Machine-learning estimates, not calculations

Q: What does surrogate r2SCAN+rVV10 give for the tetragonal NbAs(001)/orthorhombic Mg$_2$SiO$_4$(100) interface (remark: this method failed a lab check: work of separation)?
A: The work of separation is 1.37 J/m².

Q: What does surrogate r2SCAN+rVV10 give for the hexagonal Zr$_5$Si$_3$(0001)/orthorhombic Ag$_2$BaSnS$_4$(010) interface (remark: this method failed a lab check: work of separation)?
A: The work of separation is 2.4 J/m².